Estimates, from a fitted model

# ML-estimated lattice constant c [Å]; ML-estimated volume per atom [Å³/atom]
Hf2Ru [I4/mmm]: 9.87 18.77
EuFe2Si2 [I4/mmm]: 11.31 16.43
CeMn2Ni3 [P6/mmm]: 3.420 15.10
TmZnGaO4 [R-3m]: 25.99 12.17
F6InSb [R-3]: 10.06 15.97
Mg(CdN)2 [P-3m1]: 7.20 13.54
Cs3NdO3 [I4_1]: 11.22 26.1
BaIn2Pt2 [P4/nmm]: 9.22 23.7
SrRu0.5Fe0.5O3 [P6_3/mmc]: 10.60 12.21
Ba2S19V15 [R-3c]: 11.34 17.18
AlLu2 [P6_3/mmc]: 6.55 24.4
CePt2Zr [P6_222]: 8.35 21.2
Mn2.5Fe0.5Si0.4P0.6 [P6/mmm]: 6.05 12.02
C2CaN2O2 [R3c]: 12.44 11.23
LiBrO2 [P42/ncm]: 9.01 15.06
Cs3B0.08As1.92Cl9 [R-3c]: 11.10 31.0